These calculated values have been blurred a little, so none is exact

According to approximate HSE06, the H_i defect directly beside a single Hf atom replacing Al in sapphire (Al2O3) has a binding energy (Fermi level at the valence band's top) of -0.34 eV.
At the approximate HSE06 level, the nearest-neighbour pair of C occupying one O site and Zr at a site normally held by Hf in monoclinic HfO2 (space group P21/c) (remark: C_O–Zr_Hf(+6) has rearranged away from the named sites; C_O–Zr_Hf(+6) may not be converged; the host may rearrange around C_O(+6); C_O(+6) may not be converged) shows a binding energy (positive if they attract) (C_O(+6) + Zr_Hf(0) → C_O–Zr_Hf(+6)) of 0.06 eV.
At the approximate HSE06 level, the F_i defect and the H interstitial on neighbouring sites in alpha-quartz SiO2 (remark: F_i can rearrange into a lower defect) shows an energy released by the reaction F_i(-1) + H_i(+1) → F_i–H_i(0) of 1.97 eV.
At the approximate HSE06 level, an empty La lattice site directly beside a vacancy left by a missing O atom in rhombohedral LaAlO3 shows an association energy for v_La(-3) + v_O(+2) → v_La–v_O(-1) of 1.35 eV.
According to approximate HSE06, the first-neighbour pair formed by the W_In substitutional defect and the F_i defect in InGaZnO4 (space group P2/m) (an ordered alloy) (remark: F_i can rearrange into a lower defect) has a binding energy for W_In(+2) + F_i(-1) → W_In–F_i(+1) of 1.21 eV.
At the approximate HSE06 level, a complex of an extra F atom between lattice sites and the F_i defect at nearest-neighbour separation in silicon shows a binding energy, neutral complex from neutral partners of 2.28 eV.
According to approximate HSE06, a complex of the O vacancy and a vacant O site in Hf0.5Zr0.5O2 in hafnia's polar orthorhombic form, with Hf and Zr in alternate (001) planes has an energy released by the reaction v_O(+2) + v_O(+2) → v_O–v_O(+4) of -0.27 eV.
According to approximate HSE06, a complex of a C_N substitution and a N_O substitution in Si2N2O (space group Cmc21) has a E_B (neutral) of 0.52 eV.